Surrogate-model predictions

hexagonal La2O3, 1NN complex of Ga at a site normally held by O with N substituting for O by surrogate HSE06 (remark: shallow levels aren't counted) => -3/-4 charge-state transition energy above the VBM 4.93 eV
wurtzite GaN (space group P63mc), Cd replacing a Ga atom paired with substitutional Hf on the Ga sublattice by ML-HSE06 => binding energy for Cd_Ga(-1) + Hf_Ga(+1) → Cd_Ga–Hf_Ga(0) 0.56 eV